Surrogate-model predictions

According to surrogate HSE06, the Sb_Si-K_i complex in diamond cubic Si (Fd-3m) has a binding energy (positive if they attract) (Sb_Si(+1) + K_i(+1) + 2 e⁻ → Sb_Si–K_i(0)) of -0.12 eV.
According to surrogate HSE06, a complex of Ga substituting for Sb and a W atom occupying a Ga site in zinc-blende GaSb has a charge-neutral pair binding energy of 1.3 eV.
At the ML-HSE06 level, As on O's site next to interstitial H in cuprite Cu2O shows a binding energy (positive if they attract) (Fermi level at mid-gap) of 0.87 eV.
At the ML-estimated HSE06 level, Zn on B's site next to interstitial H in hexagonal BN (remark: shallow levels aren't counted) shows a location of ε(+1/0) above the valence band edge of 0.28 eV.
At the ML-predicted HSE06 level, the Mn interstitial in the 0 charge state in bixbyite Sc2O3 shows an energy barrier for diffusion (excluding formation) of 0.76 eV.
According to ML-HSE06, a single H interstitial directly beside the N interstitial in cubic Y2O3 (Ia-3) (remark: shallow levels aren't counted) has a E(-2/-4) − E_VBM of 4.8 eV.
At the estimated HSE06 level, the Be-on-Al substitution with As occupying one N site as its nearest neighbour in wurtzite AlN (P63mc) (remark: shallow levels aren't counted) shows an energy of the +3/+2 transition above the valence band top of 0.64 eV.
At the ML-estimated HSE06 level, an extra, interstitial C atom next to a Li interstitial in Ge-I shows a pair binding energy at total charge +1 of 0.65 eV.